At the ML-r²SCAN level, Gd2NbSiAs3CO15 (P-1) (remark: without LO-TO splitting) shows a highest-frequency Γ mode without LO–TO splitting of 1362 cm⁻¹.
At the ML-r²SCAN level, a V(Pb)^{×} center in Tl2PbBi (No. 99) (Pb-rich growth conditions) shows a formation energy E_f of 0.65 eV.
According to ML-r²SCAN, the interface between Cr3Zr and amorphous Al2O3, with 4.5 interfacial O atoms per nm² (remark: a learned potential made the glass; this method failed a lab check) has a gate electrode EWF of 3.93 eV.
At the ML-r2SCAN+rVV10 with HSE06 band edges level, Sb (0001)/MoO3 (100) (molybdite type) shows an n-type SBH of 0.42 eV.
At the ML-r2SCAN+rVV10 level, Pd (001)/Si3N4 (10−10) (β-silicon nitride structure) (remark: this method failed a lab check) shows an ideal work of separation (W_sep) of 2.60 J m-2.
At the ML-GGA-PBEsol level, the (112) surface plane of Al3SiP2 (No. 119) shows an E_surf of 0.88 J m-2.
According to ML-r²SCAN, Si0.71Al0.13B0.1P0.06O1.915 glass (remark: a learned potential made the glass) has a static k value of 4.01.
According to ML-r2SCAN+rVV10, Hf0.53Ge0.19P0.18Si0.1O2.09 glass (remark: a learned potential made the glass) has a ρ of 6.08 g/cm3.
At the ML model of a learned potential level, As23S68Si9 glass shows a ρ of 2.41 g/cm3.
At the ML-r2SCAN with HSE06 band edges level, Tm on Ge's site in Ag2HgGeSe2S2 (Fmm2) (remark: further charges may be stable; 4f levels left out) shows a (0/+) thermodynamic transition level above the valence band edge of 0.20 eV.
At the ML-r²SCAN level, amorphous Si52La48 oxynitride with 26% N (remark: a learned potential made the glass) shows a predicted E_gap (incl. tail states) of 3.32 eV.
At the ML-r²SCAN level, Zr2Sb (No. 58) shows a modulus of rigidity (G) of 52 GPa.